Values estimated by a neural network

Ni and Re on each other's sites in TaNiReRh (Pmmm) (charge: 0) was studied in ML-DFT-r2SCAN, where its swap energy ΔE_swap for two nearby atoms equals 0.11 eV.
a Ti₃In/a-HfO₂ gate stack was studied in ML-DFT-r2SCAN (remark: a learned potential made the glass; this method failed a lab check), where its gate electrode EWF equals 3.61 eV.
HfSb2O7 (C2) (at 300 K) was studied in ML-DFT-r2SCAN, where its isotopically pure lattice thermal conductivity equals 10.9 W/m-K.
Within ML-r2SCAN+rVV10 with HSE06 band edges, the ML phosphorene/MoSi₂ (110) interface (remark: this method failed a lab check) is found to have an electron injection barrier of 0.50 eV.
Within ML-DFT-r2SCAN, a (101)-oriented surface of NdPaC₂ (P2/m) is found to have a specific surface energy of 1.13 J m-2.
melt-quenched amorphous SnO₂-MgO-Ga₂O₃ (molar ratio 58.7:32.6:8.7) was studied in ML-DFT-r2SCAN (remark: a learned potential made the glass), where its ε(0) equals 13.2.
Within ML-DFT-r2SCAN, Hf₂Ir₆B (Fm-3m) is found to have an estimated electronic band gap of 0.00 eV.
Zr on Hf's site in Hf3SnO8 (P2) was studied in ML-DD-RSH-CAM (remark: further charges may be stable), where its (0/1-) charge transition level above the VBM equals 6.39 eV.
Within ML-DFT-r2SCAN, Pd₆GaTe (P4/mmm) is found to have a bulk resistivity at room temperature of 43.3 μΩ-cm.
Within ML-r2SCAN+rVV10 with HSE06 band edges, an orthorhombic Te₂SO₇ (010)/cubic Ge (110) stack is found to have a valence-band edge of Te₂SO₇ above that of Ge of -4.42 eV.
V₂Ru (P-3m1) was studied in ML-r2SCAN, quasi-harmonic to first order, where its average linear CTE at room temperature (r2SCAN) equals 6.2 ppm/K.
Within ML-DFT-r2SCAN, melt-quenched amorphous Si₀.₄₈Al₀.₃₁La₀.₂₁O₀.₈₉N₀.₅₇ (remark: a learned potential made the glass) is found to have an E_form of -2.40 eV/atom.
Within ML-DFT-HSE06, Rb2Li3FeO4 (P1) is found to have an electronic contribution to the dielectric constant of 3.05.
Within an ML model of a learned potential, melt-quenched amorphous SnO₂-Al₂O₃ (molar ratio 98:2) is found to have a density of 4.59 g cm⁻³.
Ag₃PTe₄ (Pmn2₁) was studied in ML-DFT-HSE06, where its estimated electronic band gap equals 0.76 eV.
Within ML-DFT-HSE06, PbCuOSe (I4/mmm) is found to have an E_form of -0.58 eV/atom.
Ca2PdBr6 (P2) was studied in ML-DFT-HSE06, where its estimated electronic band gap equals 2.61 eV.
Within ML-DFT-r2SCAN, the (301) surface of Ru2NbGa (I4/mmm) is found to have a vacuum work function of 4.43 eV.
Within ML-DFT-r2SCAN, YAlTeO₆ (P-31c) is found to have an optical dielectric constant calculated with r2SCAN of 3.48.
Within ML-DFT-r2SCAN, RhTi on amorphous SiO2 (remark: a learned potential made the glass) is found to have a work of separation with slabs frozen at the interface geometry of 1.93 J m-2.
PdS6Br2 (P-1) was studied in ML-r2SCAN+rVV10 (remark: without LO-TO splitting), where its highest phonon wavenumber at q = 0 (without LO–TO splitting) equals 519 cm⁻¹.
Within an ML model of a dielectric-dependent hybrid+SOC, a KNbO₃/LaGa₀.₇₅In₀.₂₅O₃ heterostructure grown on KNb₀.₇₅Sb₀.₂₅O₃(001) (remark: this method failed a lab check) is found to have a conduction-band edge of LaGa₀.₇₅In₀.₂₅O₃ above that of KNbO₃ of 2.42 eV.
a cubic MnS (100)/orthorhombic LaGaO₃ (100) stack, lattice match 2 was studied in ML-r2SCAN+rVV10 with HSE06 band edges, where its valence-band edge of MnS above that of LaGaO₃ equals 2.88 eV.
Zr₂Ni₃Zn (R-3m) was studied in ML-DFT-r2SCAN, where its plasma frequency ω_p equals 3.93 eV.